Estimates, from a fitted model

For each compound: ML-estimated bandgap [eV]; ML-estimated volume per atom [Å³]; ML-estimated bulk modulus B [gigapascals]; ML-estimated Young's modulus E [gigapascals]
Cu<sub>1.8</sub>Se<sub>0.5</sub>S<sub>0.5</sub>, 1.49 15.96 80 64
LuCoS<sub>3</sub>, 0.72 18.31 79 107
LaAs<sub>2</sub>H<sub>6</sub>NO<sub>6</sub>, 4.61 11.14 39.1 44.5
GdTlSe3, 1.15 27.5 38.8 43.7
LaGdSSeO, 2.57 22.1 81 99
Ba<sub>3</sub>Ta<sub>5</sub>PO<sub>14</sub>, 2.05 14.26 146 203
Nb2Br5, 0.36 25.5 26.2 40.1
CsTa₃MgO₉, 4.18 14.55 109 154
Ga<sub>1.72</sub>Sn<sub>0.28</sub>O<sub>3</sub>, 4.68 11.12 171 197
MnIr<sub>2</sub>O<sub>4</sub>, 1.97 11.69 203 149
CsSn<sub>2</sub>Cl<sub>2.5</sub>Br<sub>2.5</sub>, 3.59 32.6 14.9 20.5
Rb<sub>2</sub>Ge<sub>2</sub>Hg<sub>3</sub>Se<sub>8</sub>, 2.02 29.7 20.0 28.0
GaH<sub>4</sub>BrN<sub>2</sub>, 4.45 12.70 18.8 27.2
H<sub>4</sub>NO<sub>4</sub>Tl, 3.71 11.48 17.6 18.9
RbLaZnTe3, 2.00 36.3 19.0 28.6
Sm(AgS)<sub>3</sub>, 1.77 21.3 61 54